Estimates, from a fitted model

For each compound: ML-estimated volume modulus [GPa]; ML-estimated shear modulus [GPa]; ML-estimated heat conductivity [W/(m K)]; ML-estimated volume per atom [Å³]
PbCrAlO4 is 99 52 2.39 12.99
HoTi is 59 28.9 13.8 23.9
Mn2S2Si15H4O6 is 45.7 26.7 4.40 17.46
Ga3Eu5 (Pbam) is 28.4 16.9 1.24 31.0
AlH2 is 22.4 15.8 13.2 11.37
Sr3As3.6P0.4 is 44.9 26.5 1.04 28.2
RbLa2GaO8 (C2/m) is 86 36.1 1.87 15.19
Zr2N is 164 85 27.8 16.03
BaBr0.7Cl0.3F (P4/nmm) is 43.9 20.1 1.45 24.5
Al3Li is 61 35.6 117 16.66
Cs0.97S2 (P-3m1) is 12.2 5.7 0.74 33.9
Tl4Fe3F10 is 56 21.4 1.32 15.69
CaSi2(LaO4)2 is 119 55 2.35 13.44
Cr0.9Mo0.1H2SO5 is 39.6 26.6 2.74 10.53
Rb3LaNi3F12 is 60 30.9 1.78 14.97
La0.4Ce0.6 is 22.3 13.1 7.4 35.4
Na2CuC2N3 is 21.8 10.4 2.27 16.03
Tl2SnSr3 is 30.5 18.2 0.71 34.3
TbNi0.05Fe0.95O3 is 184 83 4.44 11.37
GeBi4O8 is 76 34.8 1.11 15.20
Mn2AsO5 is 100 40.3 3.39 12.32
ErTeN is 74 36.8 9.0 20.7
Gd0.42Er0.58 (P63/mmc) is 41.9 25.2 7.3 31.4
Li3YBr6 is 19.5 11.0 0.73 25.9